Estimates for ideal, clean interfaces

With ML-estimated r²SCAN+rVV10, we obtain for Ir(111) on B-ended W2B(001) (CuAl2 structure) (remark: this method has passed no lab check, and failed one on pairs that react) a work of separation of 4.67 J/m².